Predictions of a model fitted to DFT for real and hypothetical materials (not calculations).

1. Fm-3m RbI(100) on Fm-3m SrTe(100): ML-r2SCAN+rVV10 with HSE06 band edges ΔEc (RbI relative to SrTe) 0.5 eV
2. cubic CdS(110) with a SnSe(100) [Pnma] overlayer: ML-r2SCAN+rVV10 with HSE06 band edges ΔEc (SnSe relative to CdS) 0.3 eV
3. CaAl4O7(100) with a Sr3GeO(100) overlayer: ML-r2SCAN+rVV10 with HSE06 band edges ΔEc (Sr3GeO relative to CaAl4O7) 0.0 eV
4. Fm-3m NaCl(110) on I41/a BaMoO4(001): ML-r2SCAN+rVV10 with HSE06 band edges ΔEc (NaCl relative to BaMoO4) 1.5 eV
5. La4Ti3O12(10-14) with an AgLaOS(001) overlayer: ML-r2SCAN+rVV10 with HSE06 band edges ΔEc (AgLaOS relative to La4Ti3O12) -0.3 eV
6. SrGeTeO6(11-20) with a Pb2OClF(001) overlayer: ML-r2SCAN+rVV10 with HSE06 band edges ΔEc (Pb2OClF relative to SrGeTeO6) -0.2 eV
7. BP(110) with an AlGaN2(100) [wurtzite (11-20)] overlayer: ML-r2SCAN+rVV10 with HSE06 band edges ΔEc (AlGaN2 relative to BP) 0.3 eV
8. AgInSe2(101) with a Ba2ZrO4(001) overlayer: ML-r2SCAN+rVV10 with HSE06 band edges ΔEc (Ba2ZrO4 relative to AgInSe2) 2.7 eV
9. trigonal Si3N4(10-10) with a CuGaS2(103) overlayer: ML-r2SCAN+rVV10 with HSE06 band edges ΔEc (CuGaS2 relative to Si3N4) -3.0 eV
10. GaP(110) with a PbTe(100) overlayer: ML-r2SCAN+rVV10 with HSE06 band edges ΔEc (PbTe relative to GaP) -1.5 eV
11. I-4 Cu2ZnSnSe4(100) on F-43m CdS(100): ML-r2SCAN+rVV10 with HSE06 band edges ΔEc (Cu2ZnSnSe4 relative to CdS) -0.2 eV
12. P42/mnm TiO2(110) on P21/m HfSe3(001): ML-r2SCAN+rVV10 with HSE06 band edges ΔEc (TiO2 relative to HfSe3) 0.2 eV
13. NaBr(100) with a KTbS2(10-14) overlayer: ML-r2SCAN+rVV10 with HSE06 band edges (remark: 4f levels left out) ΔEc (KTbS2 relative to NaBr) -0.8 eV
14. CsH(111) with a HfSiO4(110) overlayer: ML-r2SCAN+rVV10 with HSE06 band edges ΔEc (HfSiO4 relative to CsH) -1.4 eV
15. cubic HfO2(110) with a t-HfO2(001) overlayer: ML-r2SCAN+rVV10 with HSE06 band edges ΔEc (film relative to the substrate) 0.1 eV
16. PtO2(110) with a MgCl2(0001) overlayer: ML-r2SCAN+rVV10 with HSE06 band edges ΔEc (MgCl2 relative to PtO2) 3.9 eV
17. BaMg2Sb2(10-11) with a Lu2WO6(100) overlayer: ML-r2SCAN+rVV10 with HSE06 band edges ΔEc (Lu2WO6 relative to BaMg2Sb2) -0.6 eV
18. BaO(100) with a Si2CN4(100) overlayer: ML-r2SCAN+rVV10 with HSE06 band edges ΔEc (Si2CN4 relative to BaO) 2.0 eV
19. OsP2(001) with a Ba2SnO4(001) overlayer: ML-r2SCAN+rVV10 with HSE06 band edges ΔEc (Ba2SnO4 relative to OsP2) 0.3 eV
20. BAs(110) with a Na2PtO2(001) overlayer: ML-r2SCAN+rVV10 with HSE06 band edges ΔEc (Na2PtO2 relative to BAs) 1.5 eV
21. Ba2BiSbO6(01-12) with a Mg3NF3(100) overlayer: ML-r2SCAN+rVV10 with HSE06 band edges ΔEc (Mg3NF3 relative to Ba2BiSbO6) 1.9 eV
22. RbI(110) with a Nd2O2Te(103) overlayer: ML-r2SCAN+rVV10 with HSE06 band edges (remark: 4f levels left out) ΔEc (Nd2O2Te relative to RbI) -0.3 eV
23. P63/mmc InGaO3(10-12) on Fm-3m GeTe(100): ML-r2SCAN+rVV10 with HSE06 band edges ΔEc (InGaO3 relative to GeTe) -0.9 eV
24. hexagonal MoTe2(0001) with a Ga2Se3(010) overlayer: ML-r2SCAN+rVV10 with HSE06 band edges ΔEc (Ga2Se3 relative to MoTe2) 0.4 eV
25. CaF2(111) with a SrS(100) overlayer: ML-r2SCAN+rVV10 with HSE06 band edges ΔEc (SrS relative to CaF2) -1.5 eV
26. CdTe(110) with a PbI2(0001) [4H polytype] overlayer: ML-r2SCAN+rVV10 with HSE06 band edges ΔEc (PbI2 relative to CdTe) -0.3 eV
27. CaO(100) with an AlN(11-20) overlayer: ML-r2SCAN+rVV10 with HSE06 band edges ΔEc (AlN relative to CaO) 1.2 eV
28. CoF2(100) with a ZnIn2Se4(100) overlayer: ML-r2SCAN+rVV10 with HSE06 band edges ΔEc (ZnIn2Se4 relative to CoF2) -2.0 eV
29. SnSb2Te4(0001) with a hexagonal MoS2(0001) overlayer, coincidence cell 2: ML-r2SCAN+rVV10 with HSE06 band edges ΔEc (MoS2 relative to SnSb2Te4) 0.4 eV
30. Cm AlGa3N4(010) [wurtzite (11-20)] on C2/m As2Te3(201): ML-r2SCAN+rVV10 with HSE06 band edges ΔEc (AlGa3N4 relative to As2Te3) 2.0 eV
31. SiGe(110) with a Zn2SnO4(100) [spinel (110)] overlayer: ML-r2SCAN+rVV10 with HSE06 band edges ΔEc (Zn2SnO4 relative to SiGe) -0.8 eV
32. R-3m Bi2GeTe4(0001) on R-3m MgAl2Se4(0001): ML-r2SCAN+rVV10 with HSE06 band edges ΔEc (Bi2GeTe4 relative to MgAl2Se4) -1.4 eV